ML estimates

At the ML-r²SCAN shifted to the HSE06 gap level, BaRa<sub>3</sub>La<sub>2</sub>Sb<sub>2</sub>O<sub>12</sub> (P2<sub>1</sub>) shows an onset of direct absorption at 10 per μm of 6.18 eV.
According to ML-r²SCAN shifted to the HSE06 gap, NaBaCuF<sub>6</sub> (P312) has an onset of direct absorption at 10 per μm of 4.60 eV.
According to ML-r²SCAN shifted to the HSE06 gap, Rb<sub>2</sub>KSrF<sub>5</sub> (P4/mmm) has an onset of direct absorption at 10 per μm of 8.90 eV.
At the ML-r²SCAN shifted to the HSE06 gap level, BaSc2Se4 (Cmcm) shows an onset of direct absorption at 10 per μm of 2.75 eV.